At the ML-r2SCAN with HSE06's shift level, amorphous 47.4Ta₂O₅–25Bi₂O₃–27.6SiO₂ (mol%) (remark: a learned potential made the glass; this method failed a lab check) shows an estimated optical band gap Eg from the Tauc plot of 4.4 eV. At the ML-r2SCAN+rVV10 level, half-Heusler YPtSb(100) grown on anti-ThCr2Si2-type La₂BiO₂(103) (remark: this method failed a lab check) shows a W_sep of 1.2 J m⁻². According to ML-RPBE, the Hf₂Pd₁₄Rh₃S₈(101̄1) surface [R3̄, No. 148] has a DFT-RPBE adsorption energy E_ads of O of 0.5 eV. According to ML-r2SCAN+rVV10 with HSE06 band edges, tetragonal AlInP₂(112) [zincblende (110)] covered by tetragonal CuAl₂(110) (remark: this method failed a lab check) has an n-type Schottky barrier of 1.0 eV. According to ML-r2SCAN+rVV10 with HSE06 band edges, hexagonal ZnO(101̄0) on a cubic MgTe₂(100) substrate has a valence band offset ΔEv (positive if lower in MgTe₂) of -2.0 eV. At the ML-hybrid DFT (HSE06) level, Br₈FeRb₆ [I4/mmm, No. 139] shows an estimated band-gap energy of 3.7 eV. At the ML-r2SCAN+rVV10 with HSE06 band edges level, Fm-3m PbS(100) on Imma SiB3(110) shows a valence band offset ΔEv (positive if lower in SiB₃) of 0.6 eV. According to ML-r2SCAN with hybrid band edges, amorphous LaN₀.₂₇O₁.₀₉ on single-layer MoSe₂ (remark: a learned potential made the glass; this method failed a lab check) has a CBO (La₁O₁.₀₉N₀.₂₇ relative to MoSe₂) of 2.4 eV.